Calculated results with some random noise added

approximate r2SCAN run on polar orthorhombic HfO2, interstitial Zr in charge state +4 (remark: r2SCAN's barrier changed by +0.48 eV from the smaller supercell to the larger, so it may not be converged in the cell's size) finished: activation energy for migration (along [0 0 1]) = 2.63 eV
approximate HSE06 run on β-Si3N4, first-neighbour pair formed by one Si atom in place of a host N atom and Si substituting for N (remark: Si_N–Si_N(-4) may not be converged; some electrons of Si_N–Si_N(-4) may be the host's own) finished: complex binding energy, Si_N(-1) + Si_N(-1) + 2 e⁻ → Si_N–Si_N(-4) = 1.07 eV
approximate HSE06 run on alpha-quartz SiO2, B on Si's site finished: location of ε(+1/0) above the valence band edge = 0.51 eV
approximate HSE06 run on α-Al2O3, Zn on the Al site beside a C_O substitution (remark: C_O–Zn_Al(+5) may not be converged; the host may rearrange around C_O–Zn_Al(+5); C_O(+6) may not be converged) finished: defect-pair binding energy for C_O(+6) + Zn_Al(-1) → C_O–Zn_Al(+5) = 3.39 eV